A fitted model's guesses for possibly hypothetical materials:

| crystal | symmetry | method | estimated E_gap [eV] |
|---|---|---|---|
| AcMo2P2O11 | #9 | ML-HSE06 | 1.48 |
| NaW2SbO8 | #1 | ML-HSE06 | 3.97 |